# Approximate values from a learned model for materials that may not exist

formula, symmetry, system, theory, remark, (0/+1) level relative to the valence band maximum [eV]
tetragonal In2ZnP4, "I-42d, No. 122", V_In center, ML-r2SCAN+rVV10 with HSE06 band edges, further charges may be stable, 0.67
RaZnAsF, P4/nmm, F vacancy, ML-DD-RSH-CAM, further charges may be stable, 1.34
triclinic Sb2S6O21, "P-1, No. 2", Se_Sb center, ML-r2SCAN+rVV10 with HSE06 band edges, further charges may be stable, 2.67
monoclinic GaZn3Mg8Se12, "Cm, No. 8", Cr_Mg center, ML-HSE06, further charges may be stable, 0.21
orthorhombic ordered Hg0.25Cd0.75Se, "Pmn2_1, No. 31", Cl_Se center, ML-HSE06, further charges may be stable, 1.12
hexagonal AlMgLa3S7, "P6_3, No. 173", V_Mg center, ML-r2SCAN with HSE06 band edges, further charges may be stable, 0.65
orthorhombic SnZn2O4, "Cmmm, No. 65", Cl_O center, ML-HSE06, further charges may be stable, 2.45
tetragonal WBaO4, "I4_1/a, No. 88", Cl_O center, ML-r2SCAN with HSE06 band edges, further charges may be stable, 4.00
orthorhombic Cd3SeS2, "Fdd2, No. 43", Er_Cd center, ML-r2SCAN+rVV10 with HSE06 band edges, further charges may be stable; 4f levels left out, 1.85
Cd4Al6MoO16, I-43m, In on Cd's site, ML-r2SCAN with HSE06 band edges, further charges may be stable, 4.01
orthorhombic Ta2O5, "Pmmn, No. 59", F_O center, ML-DD-RSH-CAM, further charges may be stable, 4.82
orthorhombic ordered Hg0.5Mg0.5S, "Pna2_1, No. 33", Hg_i center, ML-HSE06, further charges may be stable, 2.01
tetragonal CuLi3Te2, "P-4m2, No. 115", F_Te center, ML-HSE06, further charges may be stable, 1.26
tetragonal SnCdP2, "I-42d, No. 122", Rh_Cd center, ML-HSE06, further charges may be stable, 0.46
orthorhombic KRbAs2P, "Fmmm, No. 69", V_P center, ML-r2SCAN with HSE06 band edges, further charges may be stable, 0.42
rhombohedral Fe2O3, "R-3c, No. 167", Al_Fe center, ML-HSE06, further charges may be stable, 0.16
orthorhombic CaCl2, "Ibam, No. 72", V_Cl center, ML-HSE06, further charges may be stable, 4.95
GeSi2As3, C2/m, Se on As's site, ML-r2SCAN+rVV10 with HSE06 band edges, further charges may be stable, 1.15
orthorhombic InGeSiP, "Ima2, No. 46", Si_P center, ML-HSE06, further charges may be stable, 0.01
InVO4, Cmcm, Cl on O's site, ML-r2SCAN with HSE06 band edges, further charges may be stable, 2.97
cubic In2CaO4, "Fd-3m, No. 227", Cl_O center, ML-r2SCAN with HSE06 band edges, further charges may be stable, 3.53
monoclinic ScLaRb2S4, "P2/m, No. 10", F_S center, ML-HSE06, further charges may be stable, 2.87
triclinic GaBi25O39, "P1, No. 1", F_O center, ML-HSE06, further charges may be stable, 3.21
cubic GaN, "F-43m, No. 216", Si_N center, ML-HSE06, further charges may be stable, 1.34